Machine-learning estimates, not calculations

* SiC (P63mc), Sc hopping via vacancies, 4H, on Si's site, paired with a vacancy of Si, charge -1: estimated r2SCAN migration enthalpy 4.34 eV
* MgO (Fm-3m), 0 state of interstitial Cu, rock-salt: estimated r2SCAN migration enthalpy 0.27 eV
* θ-Al2O3, +2 state of mobile interstitial Si: ML-estimated HSE06 energy barrier for diffusion (excluding formation) 0.9 eV
* Ge, vacancy-assisted Au on Ge sites (with V_Ge) carrying total charge +1, diamond-cubic: ML-estimated r2SCAN migration barrier 0.97 eV
* zinc-blende InP, 0 state of Ge(i): ML-HSE06 hopping barrier for long-range diffusion 0.85 eV
* HfO2 (P21/c), +3 state of Br(i), monoclinic: ML-HSE06 hopping barrier for long-range diffusion 2.73 eV
* YOF (R-3m), migration of interstitial Ba, rhombohedral, charge +2: ML-predicted r2SCAN rate-limiting migration barrier 2.07 eV
* CdTe (F-43m), Re migration by the vacancy mechanism, zinc-blende, on Cd's site, paired with a vacancy of Cd, charge -2: ML-HSE06 migration barrier 1.64 eV
* InGaAs2 (P-4m2), mobile interstitial Si in charge state -2, ordered zinc-blende: surrogate HSE06 energy barrier for diffusion (excluding formation) 0.87 eV
* ZrSiO4 (I41/amd), migration of interstitial Ta, zircon-type, charge +5: surrogate HSE06 migration barrier 1.59 eV
* Si2N2O (Cmc21), -1 state of Cl_N + V_N complex, orthorhombic: ML-r2SCAN energy barrier for diffusion (excluding formation) 4.65 eV
* Y3Al5O12, +1 state of Br in interstitial configuration, garnet: surrogate HSE06 long-range migration barrier 1.11 eV
* SnO, Si_O bound to a nearest-neighbour O vacancy carrying total charge 0, tetragonal: ML-predicted HSE06 migration barrier 1.85 eV
* Cu2O (Pn-3m), Ru migration by the interstitial mechanism, cuprite, charge +3: ML-r2SCAN activation energy for migration 0.87 eV
* SnO2 (P42/mnm), Ge migration by the interstitial mechanism, rutile, charge 0: surrogate r2SCAN rate-limiting migration barrier 0.69 eV
* AlN (P63mc), phosphorus migration by the vacancy mechanism, wurtzite, on N's site, paired with a vacancy of N, charge -1: surrogate r2SCAN migration barrier 4.95 eV
* Si, -1 state of interstitial Al, diamond-cubic: estimated r2SCAN hopping barrier for long-range diffusion 1.06 eV
* LaAlO3, interstitial N atom in charge state +3, rhombohedral: estimated HSE06 kinetic barrier to long-range diffusion 1.57 eV
* ZnSe (F-43m), Zn-site W with an adjacent Zn vacancy, q = +2, zinc-blende: surrogate r2SCAN migration barrier 1.98 eV
* Si3N4 (P63/m), Sc atom at an interstitial site, q = +3, β-phase: ML-predicted HSE06 migration energy 0.31 eV
* ZnTe (F-43m), S migration by the interstitial mechanism, zinc-blende, charge 0: ML-HSE06 migration barrier 0.76 eV
* CaF2 (Fm-3m), S on F moving with a neighbouring V_F [-2], fluorite-type: ML-predicted r2SCAN migration barrier 3.15 eV
* TiC (Fm-3m), silver hopping via vacancies, rock-salt, on C's site, paired with a vacancy of C: ML-predicted r2SCAN kinetic barrier to long-range diffusion 5.07 eV
* TiO2 (P42/mnm), interstitially diffusing Mo, q = +4, rutile: estimated HSE06 kinetic barrier to long-range diffusion 1.63 eV
* bulk 2H-WS2, +1 state of interstitial Cr: estimated r2SCAN rate-limiting migration barrier 0.81 eV
* HfSiO4 (I41/amd), As migration by the interstitial mechanism, zircon-type, charge +1: ML-estimated r2SCAN migration energy 0.7 eV
* wurtzite ZnO, Lu interstitial [+3]: ML-predicted r2SCAN activation energy for migration 1.14 eV
* GaP, mobile interstitial Ca with charge +2, zinc-blende: ML-HSE06 migration barrier 1.42 eV
* Nb, Bi_Nb bound to a nearest-neighbour Nb vacancy, bcc: ML-r2SCAN diffusion barrier 1.17 eV
* β-Ga2O3, +1 state of interstitially diffusing Fe: surrogate HSE06 energy barrier for diffusion (excluding formation) 0.13 eV
* ZrO2 (P21/c), vacancy-mediated Ca_Zr (V_Zr partner) carrying total charge -6, monoclinic: estimated r2SCAN migration energy 2.49 eV
* C (Fd-3m), O_C bound to a nearest-neighbour C vacancy in the 0 charge state, diamond-cubic: ML-predicted r2SCAN migration energy 6.27 eV